Estimates, from a fitted model

# ML-estimated band gap [electronvolts]
Hg7.42Cd0.08As4Cl6, 1.80
Ba3Gd1.25Sm0.75P4S16, 3.36
Eu3AsO7, 3.20
Sr2SiTe2O2, 2.32
Na3AgTe2, 2.33
BaTa2N4, 1.54
Ba3MgTe4, 2.63
Na0.09K0.91Ag2PS4, 2.91
In2FeS3.46Se0.54, 1.28
Pm-3m SrCu3P2O9, 2.76
Nd4TaNbO11, 3.90
K2Pt0.8Ir0.2Br6, 1.60
GdPr(AsO4)2, 5.21
CuAl0.3Ga0.7Te2, 1.46
Na3SBrO4, 6.20
RbTl3GeO7, 2.29
GaBiWO6, 3.25
Sr0.2Eu0.8HgGeSe4 (No. 40), 2.05
Cs1.96Cu0.04ZnSn3Se8, 1.96
K2Ag2Ge0.94Si0.06S4, 2.81
Hg4Ge3S9Cl2, 2.49
InSe0.9Te0.1, 1.20
Er(LiSe)3, 2.72
CaCdGe2S6, 2.79